ML estimates for real and hypothetical materials (not first-principles results)

When amorphous Ta51Y26Si23 oxide is calculated with ML-r2SCAN+rVV10 (remark: a learned potential made the glass), the mass per unit volume is 6.08 g/cc.

When the (021) Pd13Ag2 surface (C2/m) is calculated with ML-r2SCAN, the E_surf is 1.54 J/m^2.